Estimated by a model fitted to DFT

## wurtzite GaN [P63mc], interstitial Li atom with one N atom in an interstitial position as its nearest neighbour
ML-HSE06 results
remark: shallow levels aren't counted
thermodynamic +1/0 level above the valence band: 1.72 eV